Predictions of a model fitted to DFT for possibly hypothetical materials:

ML-HSE06 run on indium(III) telluride (In₂Te₃) in Cc, #9, (010) facet, from the bulk band edges finished: ionisation energy = 5.31 eV
ML-r2SCAN+rVV10 run on Ba₂TeSe₄(101) surface in I4/m, #87, from the bulk band edges finished: ionisation energy = 4.84 eV
ML-r²SCAN run on Y2Zr2O7 in C2/m, (20-1) surface, from the bulk band edges finished: ionisation energy = 7.15 eV
ML-r2SCAN+U run on Mg₇NiOs₈F₄₈(0001) surface in R3̄, #148, from the bulk band edges finished: ionisation energy = 7.36 eV
ML-r²SCAN run on La₆Gd₂Mg₃O₁₄(011) surface in Pm, #6, from the bulk band edges finished: ionisation energy = 2.65 eV
ML-r²SCAN run on Ga₄TiO₈(101) surface in C2/m, #12, from the bulk band edges finished: ionisation energy = 8.34 eV
ML-r2SCAN+U run on K2NaMnO4 in Fddd, (101) surface, from the bulk band edges finished: ionisation energy = 3.69 eV
ML-r²SCAN run on LiLaSe₂(101̄1) surface in R3̄m, #166, from the bulk band edges finished: ionisation energy = 5.39 eV
ML-r²SCAN run on RbZnP in P63/mmc, (10-13) surface, from the bulk band edges finished: ionisation energy = 2.93 eV
ML-HSE06 run on K₂Ga(H₂P₂O₇)₂·2H₂O(102̄) surface in P1̄, #2, from the bulk band edges finished: ionisation energy = 8.17 eV
ML-HSE06 run on TeSe₂(101̄10) surface in R3̄m, #166, from the bulk band edges finished: ionisation energy = 5.40 eV
ML-HSE06 run on BaHfSe₂S(301) surface in Pnma, #62, from the bulk band edges finished: ionisation energy = 5.88 eV
ML-HSE06 run on Y₂SeS₂(0001) surface in P3̄m1, #164, from the bulk band edges finished: ionisation energy = 6.88 eV
ML-r²SCAN run on magnesium arsenate (Mg₃(AsO₄)₂) in P2₁/c, #14, (010) facet, from the bulk band edges finished: ionisation energy = 7.40 eV
ML-HSE06 run on FrInMo₂O₈(0001) surface in P3̄m1, #164, from the bulk band edges finished: ionisation energy = 7.50 eV
ML-r2SCAN+rVV10 run on magnesium sulfide (MgS) in P4₂/mmc, #131, (101) facet, from the bulk band edges finished: ionisation energy = 6.21 eV